Estimates, from a fitted model

Columns: ML-estimated volume per atom [Å³]; ML-estimated linear thermal expansion coefficient [10⁻⁶ K⁻¹]; ML-estimated formation enthalpy [eV/atom]; ML-estimated melting temperature [K]
Ga2Pt5 (No. 62): 14.79, 11.6, -0.49, 1461
Ca5Ge12Ni19: 14.75, 14.1, -0.48, 1368
C6FH6N5 (Pmmn): 10.20, 30.6, 0.05, 352
TbV2: 19.18, 7.7, 0.04, 1458
ScFe3.2Ru0.8P2: 12.96, 11.5, -0.70, 1596
SrAl2B2: 15.98, 11.9, -0.30, 1679
LiAl2(OH)6I: 11.89, 19.9, -1.85, 829
LuTa0.2V0.8O4: 12.77, 4.6, -3.22, 2065
CsVBa2O7 (No. 14): 18.21, 23.2, -2.34, 1317
K8Fe2O7 (No. 14): 19.05, 24.5, -1.65, 1151
Pr11Ni4Ge6: 24.9, 13.0, -0.75, 1313
FeZnPC8O8: 16.11, 6.7, -0.85, 892
Sr4NaTa3O12: 13.47, 10.7, -3.23, 2032
Cs3Fe2O2F7 (No. 194): 18.86, 25.6, -2.45, 805
Zr6Ga2B: 19.35, 9.3, -0.56, 1839
PAs2: 21.3, 15.4, -0.02, 890